{"formula": "Pd₂Bi₄Te₅", "sg": "C2/m", "xc": "ML-DFT (r2SCAN)", "R(450 nm) [%]": 67.1}